Estimated by a model fitted to DFT

| crystal | functional | remark | work of separation [J m⁻²] |
|---|---|---|---|
| HgIn(11$\bar{2}$0) (R$\bar{3}$m) on a TiO$_2$(100) (P4$_2$/mnm) substrate | ML-predicted r²SCAN+rVV10 | this method failed a lab check: work of separation | 0.65 |
| Ru(0001) on C-ended Ti3AlC(111) (antiperovskite structure) | ML-predicted r²SCAN+rVV10 | this method has passed no lab check, and failed one on pairs that react | 5.25 |